| Formula | Symmetry | System | Functional | Remark | Result |
|---|---|---|---|---|---|
| CaSc2TiO6 | R3 | La on Ca's site, in the growth that favours it most | ML-r2SCAN with HSE06 band edges | further charges may be stable | ΔHf (EF = E_VBM + Eg/2) -0.8 eV |
| SrPbSe2 | I4_1/amd | N_i defect | an ML model of the study of a defect (r2SCAN+rVV10, against HSE06's band edges) | further charges may be stable | defect formation energy at mid-gap under the most favorable growth conditions 3.5 eV |
| SiO2 | C2/c | Na_i defect | an ML model of the study of a defect (r2SCAN, against HSE06's band edges, with one trapped carrier's self-interaction removed) | further charges may be stable | defect formation energy at mid-gap under the most favorable growth conditions -0.1 eV |
| Sr2InNbO6 | P2_1/c | N_O defect, in the growth limit that most favours this defect | ML-r2SCAN with HSE06 band edges | further charges may be stable | ΔHf (EF = E_VBM + Eg/2) 2.2 eV |
| CdAl4As4Se | R3m | Ru_Al defect, in the growth limit that most favours this defect | ML-r2SCAN with HSE06 band edges | further charges may be stable | ΔHf (EF = E_VBM + Eg/2) 2.5 eV |
| WS2 | R3m | Cl_i defect, in the growth limit that most favours this defect | ML-r2SCAN+rVV10 with HSE06 band edges | further charges may be stable | ΔHf (EF = E_VBM + Eg/2) 4.3 eV |
| Ga2O3 | Cc | Cr_Ga defect, in the growth limit that most favours this defect | ML-r2SCAN+rVV10 with HSE06 band edges | further charges may be stable | ΔHf (EF = E_VBM + Eg/2) 0.9 eV |
| Ag2BeGeS4 | I-4 | Al on Be's site, in the growth that favours it most | ML-r2SCAN with HSE06 band edges | further charges may be stable | ΔHf (EF = E_VBM + Eg/2) 0.5 eV |
| Zn5SeS4 | I-4m2 | interstitial S, in the growth that favours it most | ML-r2SCAN+rVV10 with HSE06 band edges | further charges may be stable | ΔHf (EF = E_VBM + Eg/2) 2.4 eV |
| low-pressure Mg3BN3 | - | B_i defect, in the growth limit that most favours this defect | ML-r2SCAN with HSE06 band edges | further charges may be stable | ΔHf (EF = E_VBM + Eg/2) 1.3 eV |
| TiO2 | P42/mnm | Gd on Ti's site, in the growth that favours it most | ML-r2SCAN with HSE06 band edges | further charges may be stable | ΔHf (EF = E_VBM + Eg/2) 1.5 eV |
| Sn3GeO5 | P2_1 | Al_Ge defect | an ML model of the study of a defect (r2SCAN, against HSE06's band edges) | further charges may be stable | defect formation energy at mid-gap under the most favorable growth conditions -0.1 eV |